Estimates, from a fitted model

Table. ML-estimated band gap [eV].
Al2Na2SiSe6 | 3.30
Li2Si0.02Ge0.98PbS4 | 2.44
K0.96Na0.04TlTe2 | 0.84
V3Sr3ClO10 | 3.02
Ti3Pr2BaO10 | 3.30
CsPbBr1.98Cl1.02 | 2.49
Ba3Fe2P4O16 | 2.63
SnCs2P2S6 (P21/c, no. 14) | 2.79
Sr1.9Ca0.1ScNbO6 | 3.86
BiSeCl | 1.52
PrSbS2O (P4/nmm, no. 129) | 1.32
GaScB2O6 | 5.93
CrDy0.4Ho0.6S3 (Pnma, no. 62) | 1.07
K6Ta3.66V0.34O22 | 3.27
Cu0.68Au0.045Ag0.255InTe2 (I-42d, no. 122) | 0.91
RbTlHfS3 | 1.91